Estimates for ideal, clean interfaces

Sb(011̄5) [R3̄m]/HoHg(100) [Pm3̄m] stack
functional: estimated r2SCAN+rVV10
work of interfacial separation: 2.18 J/m²

La(111) in contact with Mo₂N(101)
functional: estimated r2SCAN+rVV10
remark: this method has passed no lab check, and failed one on pairs that react
work of separation (WoS): 3.45 J/m²

Zr₅Te₄(110) [I4/m]/V(110) [Im3̄m] stack
functional: estimated r2SCAN+rVV10
work of interfacial separation: 2.38 J/m²

Mo(111) [Im3̄m]/Ir₃Si(001) [I4/mcm] stack
functional: estimated r2SCAN+rVV10
work of interfacial separation: 5.24 J/m²

Re(0001) in contact with Si-terminated RuSi(111)
functional: estimated r2SCAN+rVV10
remark: this method has passed no lab check, and failed one on pairs that react
work of separation (WoS): 4.29 J/m²

Pt₂Si₃(101̄0) [P6₃/mmc]/Sb₂Se₃(100) [Pnma] stack
functional: estimated r2SCAN+rVV10
remark: this method failed a lab check: work of separation
work of interfacial separation: 0.77 J/m²

V₃Si(100) [Pm3̄n]/CaWO₄(101) [I4₁/a] stack
functional: estimated r2SCAN+rVV10
remark: this method failed a lab check: work of separation
work of interfacial separation: 1.28 J/m²

I41/amd YSi2(001) on P63/mcm Hf5Ge3(10-10)
functional: estimated r2SCAN+rVV10
work of interfacial separation: 3.22 J/m²